Estimates for ideal, clean interfaces

ML-r2SCAN+rVV10 run on Ti₉Se₂ (100) grown on MoB (001) finished: work of separation = 4.54 J m-2
ML-r2SCAN+rVV10 run on hexagonal La (0001) grown on orthorhombic perovskite BaTiO₃ (010) (remark: this method failed a lab check: work of separation) finished: work of separation = 1.88 J m-2
ML-r2SCAN+rVV10 run on TaMoN (001) grown on ScVO₄ (110) (remark: this method failed a lab check: work of separation) finished: work of separation = 1.55 J m-2
ML-r2SCAN+rVV10 run on Nb₃B₄ (001) grown on Pd₂Si (0001) finished: work of separation = 4.19 J m-2